compound & space group & system & method & remark & result \\
\hline
alumina & C2/m, No. 12 & magnesium-on-aluminum substitution & ML-r2SCAN & further charges may be stable & transition level above valence band (0/-1) 1.23 eV \\
C$_{17}$H$_9$ClN$_2$O$_2$ & P-1, No. 2 & - & ML-r2SCAN+rVV10 & - & mean electron mass 6.4 electron masses \\